Machine-learning estimates, not calculations

ML-predicted HSE06 run on zinc-blende ZnSe, In on Zn's site next to interstitial Be (remark: shallow levels aren't counted) finished: thermodynamic charge transition level (+3/+1) from the valence band = 1.51 eV
ML-HSE06 run on wurtzite GaN, empty Ga lattice site immediately neighbouring an empty Ga lattice site (remark: shallow levels aren't counted) finished: ε(-3/-4) referenced to the valence band edge = 2.67 eV